rhombohedral ordered Ba0.5Sr0.5MoO4 (R-3) by ML-r2SCAN with spin–orbit coupling => α (VB spin splitting) 0.0000 eV Å
trigonal La3Sr4Ba2As3O18 (P3) by ML-r2SCAN with spin–orbit coupling => α (VB spin splitting) 0.0665 eV Å
rhombohedral Al6Nd12CaGe2N2O29 (R3) by ML-r2SCAN with spin–orbit coupling => α (VB spin splitting) 0.0854 eV Å
Sr2O2(O2) (C2/m) by ML-r2SCAN with spin–orbit coupling => α (VB spin splitting) 0.0000 eV Å
triclinic C38H8F20Mo2N2O8 (P-1) by ML-r2SCAN with spin–orbit coupling => α (VB spin splitting) 0.0000 eV Å
RbBiCa2F6 (R3m) by ML-r2SCAN with spin–orbit coupling => α (VB spin splitting) 0.1471 eV Å
triclinic In2Ba2KOF13 (P-1) by ML-r2SCAN with spin–orbit coupling => α (VB spin splitting) 0.0000 eV Å
orthorhombic MgSr3GeN4 (Pnna) by ML-r2SCAN with spin–orbit coupling => α (VB spin splitting) 0.0000 eV Å
triclinic C20H18B4 (P-1) by ML-r2SCAN with spin–orbit coupling => α (VB spin splitting) 0.0000 eV Å
triclinic ScPS4 (P-1) by ML-r2SCAN with spin–orbit coupling => α (VB spin splitting) 0.0000 eV Å
tetragonal ordered Cs0.5Rb0.5ScO2 (P4mm) by ML-r2SCAN with spin–orbit coupling => α (VB spin splitting) 0.0829 eV Å
tetragonal GaNaTe2 (I4/mcm) by ML-r2SCAN with spin–orbit coupling => α (VB spin splitting) 0.0000 eV Å